Rough figures, taken from calculations and perturbed at random

Task: estimate the approximate HSE06 result for the As_Si-P_Si pair in zinc-blende SiGe (F-43m) (an ordered alloy) (remark: As_Si–P_Si(+1) can rearrange into a lower defect; As_Si–P_Si can rearrange into a lower defect; P_Si(+1) can rearrange into a lower defect).
Answer: fixed-charge binding energy for As_Si(+1) + P_Si(+1) + e⁻ → As_Si–P_Si(+1) -0.43 eV

Task: estimate the approximate HSE06 result for a complex of Be replacing a Ga atom and F replacing an O atom in β-Ga2O3 (C2/m).
Answer: binding energy with the Fermi level at the host's own trapped hole's level 0.36 eV

Q: What does approximate HSE06 give for C replacing an O atom paired with substitutional Ca on the Zr sublattice in monoclinic ZrO2 (P21/c)?
A: The binding energy (positive if they attract) (C_O(-2) + Ca_Zr(-2) → C_O–Ca_Zr(-4)) is -1.18 eV.

Task: estimate the approximate HSE06 result for silicon replacing a lanthanum atom paired with a lanthanum vacancy in hexagonal La2O3 (P-3m1) (remark: the host may rearrange around Si_La–v_La(+1); Si_La–v_La can rearrange into a lower defect; the host may rearrange around v_La(0)).
Answer: energy gain upon Si_La(+1) + v_La(0) → Si_La–v_La(+1) 0.83 eV

Q: What does approximate HSE06 give for the Ga_Si-In_Si complex in silicon?
A: The charge-conserving binding energy for Ga_Si(-1) + In_Si(0) → Ga_Si–In_Si(-1) is 0.24 eV.

Task: estimate the approximate HSE06 result for the nearest-neighbour configuration of the N interstitial and the Ge-on-Ga substitution in wurtzite GaN.
Answer: binding energy (positive if they attract) (Ge_Ga(+1) + N_i(-1) → Ge_Ga–N_i(0)) 1.31 eV

Task: estimate the approximate HSE06 result for the first-neighbour pair formed by interstitial Li and the In_Ga substitutional defect in zinc-blende GaAs.
Answer: fixed-charge binding energy for In_Ga(0) + Li_i(+1) → In_Ga–Li_i(+1) -0.37 eV

Task: estimate the approximate HSE06 result for a complex of N substituting for O and Zr at an Al site in alpha-Al2O3.
Answer: binding energy (positive if they attract) (between neutral defects) 4.19 eV